A fitted model's guesses for real and hypothetical materials (not calculations).

Crystal & Space group & Theory & Maximum phonon wavenumber [cm^-1] \\
\hline
Hf$_3$Si$_6$TeO$_{21}$ & P1 & ML-DFT-r2SCAN & 1205 \\